Crystal  Symmetry  Case  Functional  Remark  Result
Gd$_{3}$InO$_{6}$  Cmc2$_{1}$, no. 36  -  ML-DFT-r2SCAN  -  mean electron mass 0.51 m_e
amorphous In$_{0.62}$Zn$_{0.31}$Sn$_{0.07}$O$_{1.38}$  -  -  ML-r2SCAN+rVV10  a learned potential made the glass  density 6.57 g/cm³
amorphous Si–B–N (22 at.% Si, 73 at.% B and 5 at.% N, ρ = 2.234 g/cm³)  -  -  ML-r2SCAN+rVV10  a learned potential made the glass  formation energy 0.21 eV/atom
MoNi$_{3}$ in contact with F-terminated diamond(110)  -  -  ML-r2SCAN with HSE06 band edges  this method failed a lab check  electron barrier 0.97 eV
amorphous B$_{0.06}$Te$_{0.88}$Se$_{0.06}$  -  -  ML-r2SCAN+rVV10  a learned potential made the glass  density 5.51 g/cm³
PXeF7  P21/c  -  ML-r2SCAN+rVV10  -  hole mass 15.7 m_e
V$_{9}$Rh$_{4}$O$_{3}$  P6$_{3}$/mmc, no. 194  neutral Rh-site vacancy ($\mathrm{v_{Rh}}$), Rh-rich  ML-DFT-r2SCAN  -  defect formation energy 2.62 eV
Ir(001)/MnP-structured NiSi(210) stack  -  -  ML-r2SCAN+rVV10  this method failed a lab check  work of separation 4.73 J/m²
Zr$_{2}$Ir$_{5}$Sn  Pbam, no. 55  -  ML-DFT-r2SCAN  -  predicted band gap 0.00 eV
NiAgGa$_{3}$  Cmcm, no. 63  -  ML-DFT-r2SCAN  -  energy of formation -0.14 eV/atom
Se$_{4}$NbRh$_{4}$P$_{4}$  I4/m, no. 87  -  ML-DFT-r2SCAN  -  bulk modulus 139 GPa
ordered Sr$_{3}$In$_{1.5}$Ga$_{0.5}$As$_{4}$  C2/c, no. 15  Si at the Ga position ($\mathrm{Si_{Ga}}$)  ML-r2SCAN with HSE06 band edges  further charges may be stable  transition level above valence band (0/-1) 1.27 eV
In0.125Ga0.875As0.625Sb0.375/MgS0.25Se0.75 on InP(001)  -  -  ML-HSE06 + spin-orbit coupling  this method failed a lab check  electron barrier from the first layer into the second 0.70 eV
NiTe$_{2}$/monolayer PtS$_{2}$ junction  -  -  ML-r2SCAN+rVV10 with HSE06 band edges  this method failed a lab check  electron barrier 0.68 eV
ordered CdSe$_{0.25}$S$_{0.75}$  Pmn2$_{1}$, no. 31  Li at the Cd position ($\mathrm{Li_{Cd}}$)  ML-r2SCAN+rVV10 with HSE06 band edges  further charges may be stable  transition level above valence band (0/-1) 0.25 eV
CaHfZr$_{2}$Nb$_{3}$Fe$_{9}$  P4, no. 75  -  ML-DFT-r2SCAN  -  bulk modulus 117 GPa